Crystal, Symmetry, Case, Functional, Remark, Result
Ni20Sn3Si6, Fm-3m, -, ML-r2SCAN, -, predicted band gap 0.00 eV
monoclinic Cu2USe3, "C2/m, monoclinic", (2 0 -1) facet, ML-r2SCAN, -, ionization potential 4.91 eV
tetragonal Ge, "I41/amd, tetragonal", Co as a dilute alloying solute, ML-r2SCAN, -, heat of solution from its element 0.81 eV
β-AlGa0.5In0.5O3/β-AlGa0.75In0.25O3 (substrate: β-Al1.5In0.25Ga0.25O3(001)), -, -, an ML model of a dielectric-dependent hybrid + SOC, this method failed a lab check, electron barrier from the first layer into the second 0.47 eV